# Machine-learning estimates for materials that may not exist (not simulated directly)

With ML-G0W0 with spin-orbit coupling, we obtain for orthorhombic Ag2InSbO6 in #48 an estimated E_gap of 1.39 eV. Calculations on monoclinic Sr2ZnO3 in #15 with ML-evGW0 yield an estimated E_gap of 5.17 eV. Calculations on tetragonal MgTaSn in #129 with ML-HSE yield an estimated E_gap of 0.00 eV. Calculations on K2MoO3Se in C2/m with ML-GW (G0W0 from r²SCAN) yield an estimated E_gap of 4.78 eV. With ML-GW (G0W0 from r²SCAN), we obtain for rhombohedral La6SeO12 in #148 an estimated E_gap of 4.21 eV. With ML-DD-r²SCANH with spin-orbit coupling, we obtain for orthorhombic AsZn3SbS5 in #20 an estimated E_gap of 2.32 eV. With ML-HSE, we obtain for triclinic Rb2Sb3F9 in #2 an estimated E_gap of 4.42 eV. With ML-HSE, we obtain for NpVSe4 in P2/m an estimated E_gap of 0.00 eV. With ML-HSE, we obtain for CuMg2CoC2 in Pmmn an estimated E_gap of 0.00 eV. With ML-HSE, we obtain for Mg(BrO3)2·H2O in P21/c an estimated E_gap of 6.23 eV. Calculations on CsAsO3 in P-421c with ML-HSE yield an estimated E_gap of 5.53 eV. Calculations on hexagonal Na2LiTaNb2O6 in #194 with ML-HSE yield an estimated E_gap of 2.34 eV. Calculations on cubic Mg2Ti3S8 in #198 with ML-HSE yield an estimated E_gap of 1.59 eV. With ML-HSE, we obtain for monoclinic SrPt2As2 in #11 an estimated E_gap of 0.00 eV. Calculations on tetragonal Cu7WAu35Se23 in #129 with ML-HSE yield an estimated E_gap of 0.19 eV. Calculations on rhombohedral K2NaAu3F12 in #148 with ML-HSE yield an estimated E_gap of 4.67 eV. Calculations on triclinic C6H18Cl2N2O4 in #1 with ML-HSE yield an estimated E_gap of 6.67 eV. With ML-HSE, we obtain for Li2TaTiGa2Ir2 in Cm an estimated E_gap of 1.20 eV. With ML-HSE, we obtain for tetragonal BaCoGaP in #129 an estimated E_gap of 0.00 eV. With ML-DD-r²SCANH with spin-orbit coupling, we obtain for AgMg2BSe4 in I-42m an estimated E_gap of 3.37 eV. Calculations on Cs2InH5 in P4/mmm with ML-HSE yield an estimated E_gap of 2.40 eV. With ML-DD-RSH-CAM with spin-orbit coupling, we obtain for orthorhombic C3SiO8 in #71 an estimated E_gap of 9.92 eV. Calculations on K2CrPu3O12 in C2/m with ML-PBE0 yield an estimated E_gap of 2.81 eV. With ML-G0W0 with spin-orbit coupling, we obtain for monoclinic BaSrCu2S3 in #15 an estimated E_gap of 2.13 eV. With ML-HSE, we obtain for monoclinic KCrP2Se2S5 in #5 an estimated E_gap of 2.84 eV. With ML-HSE, we obtain for tetragonal Ba2SnO2Se2 in #139 an estimated E_gap of 0.97 eV. With ML-GW (G0W0 from r²SCAN), we obtain for cubic Sr2CaWO6 an estimated E_gap of 4.85 eV. With ML-HSE, we obtain for monoclinic Cu8Zn3 in #12 an estimated E_gap of 0.00 eV. With ML-HSE, we obtain for Ba2Be2HfO6 in R-3m an estimated E_gap of 5.71 eV. Calculations on orthorhombic Be(PO3)Br in #19 with ML-HSE yield an estimated E_gap of 6.64 eV. Calculations on cubic MgHfIrAg in #216 with ML-HSE yield an estimated E_gap of 0.00 eV. Calculations on La4Y2Cu3P3O6 in I4/mmm with ML-HSE yield an estimated E_gap of 0.78 eV.